Predictions of a model fitted to DFT (not calculations).

Within ML-r2SCAN+rVV10, bilayer LuAu2Se4 (remark: this method failed a lab check) is found to have a work of separation of 0.367 J/m².
Within ML-r2SCAN+rVV10, bilayer TaNi2Te3 (remark: this method failed a lab check) is found to have a work of separation of 0.354 J/m².
2L-Na₂SeO₃ was studied in ML-r2SCAN+rVV10 (remark: this method failed a lab check), where its work of separation equals 0.302 J/m².
Within ML-r2SCAN+rVV10, 2L-TaMoTe₂ (remark: this method failed a lab check) is found to have a work of separation of 0.371 J/m².
Within ML-r2SCAN+rVV10, 2L-RaO (remark: this method failed a lab check) is found to have a work of separation of 0.401 J/m².
bilayer MgB2Se6 was studied in ML-r2SCAN+rVV10 (remark: this method failed a lab check), where its work of separation equals 0.264 J/m².
Within ML-r2SCAN+rVV10, bilayer YCl3 (group 151) (remark: this method failed a lab check) is found to have a work of separation of 0.149 J/m².
bilayer Nb2PdSe6 was studied in ML-r2SCAN+rVV10 (remark: this method failed a lab check), where its work of separation equals 0.355 J/m².
Within ML-r2SCAN+rVV10, 2L-InI₃ (remark: this method failed a lab check) is found to have a work of separation of 0.185 J/m².
Within ML-r2SCAN+rVV10, 2L-BiSbTe₃ (remark: this method failed a lab check) is found to have a work of separation of 0.308 J/m².
2L-NiS₂ was studied in ML-r2SCAN+rVV10 (remark: this method failed a lab check), where its work of separation equals 0.448 J/m².
2L-LuAsS₄ was studied in ML-r2SCAN+rVV10 (remark: this method failed a lab check), where its work of separation equals 0.239 J/m².
Within ML-r2SCAN+rVV10, 2L-ClBr (remark: this method failed a lab check) is found to have a work of separation of 0.228 J/m².
2L-SnH₄ was studied in ML-r2SCAN+rVV10 (remark: this method failed a lab check), where its work of separation equals 0.188 J/m².
Within ML-r2SCAN+rVV10, 2L-Ga₂Te₅ (remark: this method failed a lab check) is found to have a work of separation of 0.280 J/m².
2L-MgCu₃Cl₂(OH)₆ was studied in ML-r2SCAN+rVV10 (remark: this method failed a lab check), where its work of separation equals 0.740 J/m².
Within ML-r2SCAN+rVV10, 2L-Nb₂PtSe₆ (remark: this method failed a lab check) is found to have a work of separation of 0.354 J/m².
Within ML-r2SCAN+rVV10, 2L-As₂SO₆ (remark: this method failed a lab check) is found to have a work of separation of 0.315 J/m².
Within ML-r2SCAN+rVV10, 2L-In₂S₅ (remark: this method failed a lab check) is found to have a work of separation of 0.380 J/m².
2L-VRuSe₄ was studied in ML-r2SCAN+rVV10 (remark: this method failed a lab check), where its work of separation equals 0.376 J/m².
2L-ScBr₂ was studied in ML-r2SCAN+rVV10 (remark: this method failed a lab check), where its work of separation equals 0.199 J/m².
2L-Sb₂PS₂ was studied in ML-r2SCAN+rVV10 (remark: this method failed a lab check), where its work of separation equals 0.344 J/m².
Within ML-r2SCAN+rVV10, 2L-YAgH₂Se₆ (remark: this method failed a lab check) is found to have a work of separation of 0.289 J/m².
Within ML-r2SCAN+rVV10, 2L-GeTeS (remark: this method failed a lab check) is found to have a work of separation of 0.265 J/m².